Surrogate-model predictions

Formula  Case  Method  Remark  +3/+2 level, VBM-referenced [eV]
monoclinic HfO2  Mo on Hf's site next to interstitial Li  ML-predicted HSE06  shallow levels aren't counted  2.41